Rough figures, taken from calculations and perturbed at random

[approximate HSE06] monoclinic ZrO2, N on O's site next to Si on Zr's site (remark: the host may rearrange around N_O–Si_Zr(+7); N_O–Si_Zr(+7) may not be converged): binding energy (positive if they attract) (Fermi level at the host's own trapped hole's level) = 1.9 eV
[approximate HSE06] monoclinic HfO2, In at a site normally held by Hf and substitutional Sr on the Hf site on neighbouring sites (remark: the host may rearrange around In_Hf–Sr_Hf(+2); the host may rearrange around In_Hf(+1); the host may rearrange around Sr_Hf(+2)): binding energy evaluated at the host's own trapped hole's level = 0.01 eV
[approximate HSE06] 4H-SiC (space group P63mc), 1NN complex of a vacancy left by a missing Si atom with a single Sc atom replacing Si (remark: Sc_Si–v_Si(-4) may not be converged; Sc_Si–v_Si can rearrange into a lower defect; v_Si can rearrange into a lower defect): binding energy of the pair in charge state -4 = -1.06 eV
[approximate HSE06] alpha-Al2O3 (space group R-3c), Hf on Al's site next to a vacancy of Al (remark: the host may rearrange around v_Al(+1); v_Al can rearrange into a lower defect): binding energy (positive if they attract) (Hf_Al(+1) + v_Al(+1) → Hf_Al–v_Al(+2)) = 0.28 eV
[approximate HSE06] wurtzite GaN, complex of a B atom occupying a Ga site and a Ga vacancy (remark: B_Ga–v_Ga can rearrange into a lower defect): binding energy (positive if they attract) (between neutral defects) = 0.77 eV
[approximate HSE06] wurtzite AlN, C occupying one N site and substitutional S on the N site side by side: +2/+1 level, VBM-referenced = 0.05 eV